Estimated by a model fitted to DFT

Within ML-predicted r2SCAN+rVV10, RbLaO2(0001) [R-3m] grown on Na2Se(110) [Fm-3m] is found to have an interfacial work of separation of 0.2 J m-2.

Cu3Au(111) on B-ended HfB2(0001) (aluminium diboride structure) was studied in ML-predicted r2SCAN+rVV10 (remark: this method has passed no lab check, and failed one on pairs that react), where its interfacial work of separation equals 3.6 J m-2.

Within ML-predicted r2SCAN+rVV10, LuRh2(110) [Fd-3m] grown on Ru(10-11) [P63/mmc] is found to have an interfacial work of separation of 4.5 J m-2.

CuS(0001) [P63/mmc] grown on Nb3Au(111) [Pm-3n] was studied in ML-predicted r2SCAN+rVV10, where its interfacial work of separation equals 4.2 J m-2.

Ir(111) on PtSi(111) (MnP structure) was studied in ML-predicted r2SCAN+rVV10 (remark: this method has passed no lab check, and failed one on pairs that react), where its interfacial work of separation equals 3.6 J m-2.

Within ML-predicted r2SCAN+rVV10, P4/mmm TiAlN2(001) [rock salt (100)] on Ima2 Sr2In2O5(100) (remark: this method failed a lab check: work of separation) is found to have an interfacial work of separation of 3.5 J m-2.

Pnma YF3(101) on I4/mmm Bi2O2Te(101) was studied in ML-predicted r2SCAN+rVV10, where its interfacial work of separation equals 0.5 J m-2.

Pm-3m Cu3Au(111) on P-3m1 Mg3Sb2(0001) was studied in ML-predicted r2SCAN+rVV10 (remark: this method failed a lab check: work of separation), where its interfacial work of separation equals 1.5 J m-2.

Within ML-predicted r2SCAN+rVV10, ScRh3(111) [Pm-3m] grown on ScAl3(111) [Pm-3m] is found to have an interfacial work of separation of 4.6 J m-2.

ThIr5(10-10) [P6/mmm] grown on Pd3Te2(110) [Cmcm] was studied in ML-predicted r2SCAN+rVV10, where its interfacial work of separation equals 2.9 J m-2.

Within ML-predicted r2SCAN+rVV10, Rh2P(110) [Fm-3m] grown on ZnGeN2(010) [Pna21] (remark: this method failed a lab check: work of separation) is found to have an interfacial work of separation of 2.2 J m-2.

the Pt(001)/Ti-terminated Ti2SnC(0001) interface was studied in ML-predicted r2SCAN+rVV10 (remark: this method has passed no lab check, and failed one on pairs that react), where its interfacial work of separation equals 6.6 J m-2.

LaPd3(111) [Pm-3m] grown on Ba4Ta2O9(0001) [P63/m] was studied in ML-predicted r2SCAN+rVV10 (remark: this method failed a lab check: work of separation), where its interfacial work of separation equals 1.1 J m-2.

Within ML-predicted r2SCAN+rVV10, P4/mmm CoPt(001) on I-4 ZnAl2Te4(100) (remark: this method failed a lab check: work of separation) is found to have an interfacial work of separation of 1.9 J m-2.

Within ML-predicted r2SCAN+rVV10, R-3m MoB2(10-14) on Fd-3m LuIr2(100) is found to have an interfacial work of separation of 3.6 J m-2.

P-4m2 AlInP2(100) [zincblende (110)] on Pnnm InS(100) was studied in ML-predicted r2SCAN+rVV10, where its interfacial work of separation equals 1.1 J m-2.

Within ML-predicted r2SCAN+rVV10, Li(110) [Im-3m] grown on GdTaO4(010) [P2/c] (remark: this method failed a lab check: work of separation) is found to have an interfacial work of separation of 1.5 J m-2.

P63/mmc Ti2AlC(0001) on Pm-3m YMg(111) was studied in ML-predicted r2SCAN+rVV10, where its interfacial work of separation equals 2.8 J m-2.

Within ML-predicted r2SCAN+rVV10, Pm-3m MgAg(111) on F-43m ZnSe(100) (remark: this method failed a lab check: work of separation) is found to have an interfacial work of separation of 1.2 J m-2.

Fd-3m LiGa(110) on R-3c NdAlO3(11-20) was studied in ML-predicted r2SCAN+rVV10 (remark: this method failed a lab check: work of separation), where its interfacial work of separation equals 1.1 J m-2.

Within ML-predicted r2SCAN+rVV10, PdAs2(110) [Pa-3] grown on In(101) [I4/mmm] is found to have an interfacial work of separation of 1.3 J m-2.

Within ML-predicted r2SCAN+rVV10, R32 Ni3Se2(10-11) on Cmcm Pd3S(111) is found to have an interfacial work of separation of 1.8 J m-2.

Within ML-predicted r2SCAN+rVV10, Zr(0001) [P63/mmc] grown on CsS(011) [Immm] (remark: this method failed a lab check: work of separation) is found to have an interfacial work of separation of 1.9 J m-2.

P63/mmc Tm(10-10) on I4/mmm ZrH2(101) was studied in ML-predicted r2SCAN+rVV10, where its interfacial work of separation equals 2.3 J m-2.